Estimates for ideal, clean interfaces

| compound | functional | remark | work of separation [J/m²] |
|---|---|---|---|
| tantalum arsenide (001) [I4₁md] grown on RuGe(100) [P2₁3] | ML-predicted r²SCAN+rVV10 | this method failed a lab check: work of separation | 4.8 |
| Pm-3m CoGa(110) on P-3m1 SrMg2As2(0001) | ML-predicted r²SCAN+rVV10 | this method failed a lab check: work of separation | 1.21 |
| Pm-3n Cr3Si(111) on I4/mmm MoSi2(001) | ML-predicted r²SCAN+rVV10 | - | 4.69 |
| tantalum nitride (10-10) [P-6m2] grown on gallium antimonide (110) [F-43m] | ML-predicted r²SCAN+rVV10 | this method failed a lab check: work of separation | 0.68 |